Estimates from a network trained on simulations (not calculations).

Compound & Space group & Theory & Estimated band gap [eV] \\
\hline
hexagonal MgZrS$_{2}$ & P6$_{3}$/mmc & ML-DD-r2SCANH with spin-orbit coupling & 0.83 \\
hexagonal Sc$_{4}$AuC$_{2}$Te & P$\bar{6}$m2 & ML-HSE & 0.00 \\
monoclinic Ba$_{4}$Ti$_{3}$Si$_{3}$O$_{16}$ & P2$_{1}$/c & ML-HSE & 4.61 \\
monoclinic CsAc(SeO$_{4}$)$_{2}$ & P2$_{1}$/m & ML-HSE & 5.99 \\
monoclinic AgMg$_{2}$WO$_{6}$ & P2$_{1}$/c & ML-HSE & 1.61 \\
tetragonal Sr$_{2}$BiCu$_{3}$O$_{6}$ & P4/mmm & ML-HSE & 1.79 \\
monoclinic Cd$_{5}$Zn(OH)S$_{5}$Cl & P2$_{1}$/m & ML-HSE06+D3 & 2.34 \\
Nb2CuS6 & C2/m & ML-HSE & 0.00 \\